Q: What does ML-HSE06 + SOC give for CdSe/In0.25Ga0.75P on In0.25Al0.75As(001) (remark: this method failed a lab check)?
A: The conduction-band offset (In<sub>0.25</sub>Ga<sub>0.75</sub>P minus CdSe) is 0.76 eV.

Task: estimate the ML-HSE06 + SOC result for the ZnS<sub>1−x</sub>Te<sub>x</sub> (x = 0.5)/In<sub>x</sub>Al<sub>1−x</sub>P (x = 0.5625) heterojunction (substrate: ZnSe(001)) (remark: this method failed a lab check).
Answer: conduction-band offset (In<sub>0.5625</sub>Al<sub>0.4375</sub>P minus ZnS<sub>0.5</sub>Te<sub>0.5</sub>) -0.21 eV

Q: What does ML-HSE06 + SOC give for the In<sub>x</sub>Ga<sub>1−x</sub>P (x = 0.3125)/In<sub>x</sub>Al<sub>1−x</sub>P (x = 0.0625) heterojunction (substrate: InP(001)) (remark: this method failed a lab check)?
A: The conduction-band offset (In<sub>0.0625</sub>Al<sub>0.9375</sub>P minus In<sub>0.3125</sub>Ga<sub>0.6875</sub>P) is -0.20 eV.

Task: estimate the ML-HSE06 + SOC result for the In<sub>0.1875</sub>Al<sub>0.5</sub>Ga<sub>0.3125</sub>N/Mg<sub>x</sub>Zn<sub>1−x</sub>O (x = 0.125) heterojunction (substrate: GaN(0001)) (remark: this method failed a lab check).
Answer: conduction-band offset (Mg<sub>0.125</sub>Zn<sub>0.875</sub>O minus In<sub>0.1875</sub>Al<sub>0.5</sub>Ga<sub>0.3125</sub>N) -0.23 eV

Q: What does ML-HSE06 + SOC give for Hg0.5625Zn0.4375S0.9375Se0.0625/ZnS0.4375Se0.1875Te0.375 on GaAs(110) (remark: this method failed a lab check)?
A: The conduction-band offset (ZnS<sub>0.4375</sub>Se<sub>0.1875</sub>Te<sub>0.375</sub> minus Hg<sub>0.5625</sub>Zn<sub>0.4375</sub>S<sub>0.9375</sub>Se<sub>0.0625</sub>) is 1.24 eV.

Q: What does ML-HSE06 + SOC give for In0.5Ga0.5As0.9375P0.0625/In0.5Al0.5As on In0.0625Ga0.9375As(001) (remark: this method failed a lab check)?
A: The conduction-band offset (In<sub>0.5</sub>Al<sub>0.5</sub>As minus In<sub>0.5</sub>Ga<sub>0.5</sub>As<sub>0.9375</sub>P<sub>0.0625</sub>) is 0.46 eV.

Task: estimate the ML-HSE06 + SOC result for the GaAs<sub>1−x</sub>Sb<sub>x</sub> (x = 0.4375)/In<sub>0.4375</sub>Ga<sub>0.5625</sub>As<sub>0.9375</sub>P<sub>0.0625</sub> heterojunction (substrate: InP(001)) (remark: this method failed a lab check).
Answer: conduction-band offset (In<sub>0.4375</sub>Ga<sub>0.5625</sub>As<sub>0.9375</sub>P<sub>0.0625</sub> minus GaAs<sub>0.5625</sub>Sb<sub>0.4375</sub>) -0.36 eV

Task: estimate the ML-HSE06 + SOC result for the Al<sub>x</sub>Ga<sub>1−x</sub>As (x = 0.6875)/In<sub>x</sub>Ga<sub>1−x</sub>As (x = 0.6875) heterojunction (substrate: GaSb(110)) (remark: this method failed a lab check).
Answer: conduction-band offset (In<sub>0.6875</sub>Ga<sub>0.3125</sub>As minus Al<sub>0.6875</sub>Ga<sub>0.3125</sub>As) -0.68 eV

Task: estimate the ML-HSE06 + SOC result for In0.0625Al0.9375N/Al0.6875Ga0.3125N on GaN(0001) (remark: this method failed a lab check).
Answer: conduction-band offset (Al<sub>0.6875</sub>Ga<sub>0.3125</sub>N minus In<sub>0.0625</sub>Al<sub>0.9375</sub>N) -0.16 eV

Q: What does ML-HSE06 + SOC give for the In<sub>x</sub>Ga<sub>1−x</sub>N (x = 0.1875)/In<sub>x</sub>Ga<sub>1−x</sub>N (x = 0.125) heterojunction (substrate: GaN(10−10)) (remark: this method failed a lab check)?
A: The conduction-band offset (In<sub>0.125</sub>Ga<sub>0.875</sub>N minus In<sub>0.1875</sub>Ga<sub>0.8125</sub>N) is 0.15 eV.

Q: What does ML-HSE06 + SOC give for In0.6875Ga0.3125As0.875Sb0.125/AlAs0.125Sb0.875 on GaSb(110) (remark: this method failed a lab check)?
A: The conduction-band offset (AlAs<sub>0.125</sub>Sb<sub>0.875</sub> minus In<sub>0.6875</sub>Ga<sub>0.3125</sub>As<sub>0.875</sub>Sb<sub>0.125</sub>) is 1.43 eV.

Q: What does ML-HSE06 + SOC give for the In<sub>x</sub>Ga<sub>1−x</sub>N (x = 0.1875)/In<sub>x</sub>Al<sub>1−x</sub>N (x = 0.25) heterojunction (substrate: GaN(0001)) (remark: this method failed a lab check)?
A: The conduction-band offset (In<sub>0.25</sub>Al<sub>0.75</sub>N minus In<sub>0.1875</sub>Ga<sub>0.8125</sub>N) is 0.61 eV.

Task: estimate the ML-HSE06 + SOC result for the ZnS<sub>1−x</sub>Te<sub>x</sub> (x = 0.4375)/GaAs<sub>1−x</sub>P<sub>x</sub> (x = 0.3125) heterojunction (substrate: ZnSe(001)) (remark: this method failed a lab check).
Answer: conduction-band offset (GaAs<sub>0.6875</sub>P<sub>0.3125</sub> minus ZnS<sub>0.5625</sub>Te<sub>0.4375</sub>) -0.24 eV

Q: What does ML-HSE06 + SOC give for the In<sub>0.625</sub>Ga<sub>0.375</sub>As<sub>0.375</sub>P<sub>0.625</sub>/In<sub>0.75</sub>Ga<sub>0.25</sub>As<sub>0.3125</sub>P<sub>0.6875</sub> heterojunction (substrate: GaAs(110)) (remark: this method failed a lab check)?
A: The conduction-band offset (In<sub>0.75</sub>Ga<sub>0.25</sub>As<sub>0.3125</sub>P<sub>0.6875</sub> minus In<sub>0.625</sub>Ga<sub>0.375</sub>As<sub>0.375</sub>P<sub>0.625</sub>) is -0.04 eV.

Q: What does ML-HSE06 + SOC give for the In<sub>x</sub>Al<sub>1−x</sub>As (x = 0.8125)/In<sub>0.625</sub>Al<sub>0.375</sub>P<sub>0.5</sub>Sb<sub>0.5</sub> heterojunction (substrate: InP(001)) (remark: this method failed a lab check)?
A: The conduction-band offset (In<sub>0.625</sub>Al<sub>0.375</sub>P<sub>0.5</sub>Sb<sub>0.5</sub> minus In<sub>0.8125</sub>Al<sub>0.1875</sub>As) is 0.76 eV.

Task: estimate the ML-HSE06 + SOC result for the In<sub>0.25</sub>Al<sub>0.75</sub>As<sub>0.4375</sub>P<sub>0.5625</sub>/In<sub>0.25</sub>Al<sub>0.375</sub>Ga<sub>0.375</sub>As heterojunction (substrate: InP(110)) (remark: this method failed a lab check).
Answer: conduction-band offset (In<sub>0.25</sub>Al<sub>0.375</sub>Ga<sub>0.375</sub>As minus In<sub>0.25</sub>Al<sub>0.75</sub>As<sub>0.4375</sub>P<sub>0.5625</sub>) -0.24 eV

Q: What does ML-HSE06 + SOC give for the Al<sub>0.5625</sub>Ga<sub>0.4375</sub>As<sub>0.6875</sub>P<sub>0.3125</sub>/In<sub>x</sub>Ga<sub>1−x</sub>P (x = 0.5) heterojunction (substrate: In<sub>0.5</sub>Ga<sub>0.5</sub>P(001)) (remark: this method failed a lab check)?
A: The conduction-band offset (In<sub>0.5</sub>Ga<sub>0.5</sub>P minus Al<sub>0.5625</sub>Ga<sub>0.4375</sub>As<sub>0.6875</sub>P<sub>0.3125</sub>) is -0.02 eV.

Q: What does ML-HSE06 + SOC give for Si0.5Ge0.5/Zn0.5625Cd0.1875Mg0.25Se on GaAs(001) (remark: this method failed a lab check)?
A: The conduction-band offset (Zn<sub>0.5625</sub>Cd<sub>0.1875</sub>Mg<sub>0.25</sub>Se minus Si<sub>0.5</sub>Ge<sub>0.5</sub>) is 0.09 eV.

Q: What does ML-HSE06 + SOC give for the In<sub>x</sub>Ga<sub>1−x</sub>As (x = 0.625)/Al<sub>0.1875</sub>Ga<sub>0.8125</sub>As<sub>0.375</sub>P<sub>0.625</sub> heterojunction (substrate: InP(110)) (remark: this method failed a lab check)?
A: The conduction-band offset (Al<sub>0.1875</sub>Ga<sub>0.8125</sub>As<sub>0.375</sub>P<sub>0.625</sub> minus In<sub>0.625</sub>Ga<sub>0.375</sub>As) is 0.39 eV.

Task: estimate the ML-HSE06 + SOC result for the In<sub>x</sub>Al<sub>1−x</sub>As (x = 0.875)/In<sub>x</sub>Al<sub>1−x</sub>Sb (x = 0.0625) heterojunction (substrate: InAs(001)) (remark: this method failed a lab check).
Answer: conduction-band offset (In<sub>0.0625</sub>Al<sub>0.9375</sub>Sb minus In<sub>0.875</sub>Al<sub>0.125</sub>As) 1.20 eV

Q: What does ML-HSE06 + SOC give for Si0.59375Ge0.40625/Al0.75Ga0.25As0.375P0.625 on Si(001) (remark: this method failed a lab check)?
A: The conduction-band offset (Al<sub>0.75</sub>Ga<sub>0.25</sub>As<sub>0.375</sub>P<sub>0.625</sub> minus Si<sub>0.59375</sub>Ge<sub>0.40625</sub>) is 0.01 eV.

Q: What does ML-HSE06 + SOC give for the GaAs/Si<sub>1−x</sub>Ge<sub>x</sub> (x = 0.40625) heterojunction (substrate: GaAs(001)) (remark: this method failed a lab check)?
A: The conduction-band offset (Si<sub>0.59375</sub>Ge<sub>0.40625</sub> minus GaAs) is -0.30 eV.

Q: What does ML-HSE06 + SOC give for the Al<sub>x</sub>Ga<sub>1−x</sub>N (x = 0.375)/Cd<sub>x</sub>Zn<sub>1−x</sub>O (x = 0.125) heterojunction (substrate: GaN(0001)) (remark: this method failed a lab check)?
A: The conduction-band offset (Cd<sub>0.125</sub>Zn<sub>0.875</sub>O minus Al<sub>0.375</sub>Ga<sub>0.625</sub>N) is -1.13 eV.

Q: What does ML-HSE06 + SOC give for the In<sub>x</sub>Ga<sub>1−x</sub>Sb (x = 0.1875)/In<sub>x</sub>Al<sub>1−x</sub>As (x = 0.75) heterojunction (substrate: InSb(001)) (remark: this method failed a lab check)?
A: The conduction-band offset (In<sub>0.75</sub>Al<sub>0.25</sub>As minus In<sub>0.1875</sub>Ga<sub>0.8125</sub>Sb) is -0.35 eV.

Q: What does ML-HSE06 + SOC give for the In<sub>0.0625</sub>Al<sub>0.9375</sub>As<sub>0.1875</sub>Sb<sub>0.8125</sub>/Al<sub>0.9375</sub>Ga<sub>0.0625</sub>As<sub>0.1875</sub>Sb<sub>0.8125</sub> heterojunction (substrate: GaSb(110)) (remark: this method failed a lab check)?
A: The conduction-band offset (Al<sub>0.9375</sub>Ga<sub>0.0625</sub>As<sub>0.1875</sub>Sb<sub>0.8125</sub> minus In<sub>0.0625</sub>Al<sub>0.9375</sub>As<sub>0.1875</sub>Sb<sub>0.8125</sub>) is -0.01 eV.

Task: estimate the ML-HSE06 + SOC result for the In<sub>0.4375</sub>Ga<sub>0.5625</sub>As<sub>0.0625</sub>P<sub>0.9375</sub>/Al<sub>0.3125</sub>Ga<sub>0.6875</sub>As<sub>0.875</sub>P<sub>0.125</sub> heterojunction (substrate: InP(001)) (remark: this method failed a lab check).
Answer: conduction-band offset (Al<sub>0.3125</sub>Ga<sub>0.6875</sub>As<sub>0.875</sub>P<sub>0.125</sub> minus In<sub>0.4375</sub>Ga<sub>0.5625</sub>As<sub>0.0625</sub>P<sub>0.9375</sub>) 0.08 eV

Q: What does ML-HSE06 + SOC give for the Si<sub>0.15625</sub>Ge<sub>0.8125</sub>Sn<sub>0.03125</sub>/Al<sub>0.3125</sub>Ga<sub>0.6875</sub>As<sub>0.625</sub>P<sub>0.375</sub> heterojunction (substrate: GaAs(001)) (remark: this method failed a lab check)?
A: The conduction-band offset (Al<sub>0.3125</sub>Ga<sub>0.6875</sub>As<sub>0.625</sub>P<sub>0.375</sub> minus Si<sub>0.15625</sub>Ge<sub>0.8125</sub>Sn<sub>0.03125</sub>) is 0.16 eV.

Task: estimate the ML-HSE06 + SOC result for InAs0.0625P0.9375/Cd0.5625Mg0.4375S0.75Se0.25 on AlAs(001) (remark: this method failed a lab check).
Answer: conduction-band offset (Cd<sub>0.5625</sub>Mg<sub>0.4375</sub>S<sub>0.75</sub>Se<sub>0.25</sub> minus InAs<sub>0.0625</sub>P<sub>0.9375</sub>) 0.08 eV

Task: estimate the ML-HSE06 + SOC result for In0.5625Al0.375Ga0.0625As/In0.3125Al0.6875As on GaP(001) (remark: this method failed a lab check).
Answer: conduction-band offset (In<sub>0.3125</sub>Al<sub>0.6875</sub>As minus In<sub>0.5625</sub>Al<sub>0.375</sub>Ga<sub>0.0625</sub>As) 0.04 eV

Task: estimate the ML-HSE06 + SOC result for In0.3125Al0.625Ga0.0625P/Al0.125Ga0.875As0.5625Sb0.4375 on GaAs(001) (remark: this method failed a lab check).
Answer: conduction-band offset (Al<sub>0.125</sub>Ga<sub>0.875</sub>As<sub>0.5625</sub>Sb<sub>0.4375</sub> minus In<sub>0.3125</sub>Al<sub>0.625</sub>Ga<sub>0.0625</sub>P) 0.25 eV

Task: estimate the ML-HSE06 + SOC result for the GaSb/In<sub>0.5</sub>Al<sub>0.5</sub>As<sub>0.6875</sub>Sb<sub>0.3125</sub> heterojunction (substrate: In<sub>0.498</sub>Ga<sub>0.502</sub>As(001)) (remark: this method failed a lab check).
Answer: conduction-band offset (In<sub>0.5</sub>Al<sub>0.5</sub>As<sub>0.6875</sub>Sb<sub>0.3125</sub> minus GaSb) -0.26 eV

Q: What does ML-HSE06 + SOC give for Zn0.5625Mg0.4375S/Zn0.3125Cd0.6875S on InAs(001) (remark: this method failed a lab check)?
A: The conduction-band offset (Zn<sub>0.3125</sub>Cd<sub>0.6875</sub>S minus Zn<sub>0.5625</sub>Mg<sub>0.4375</sub>S) is -0.67 eV.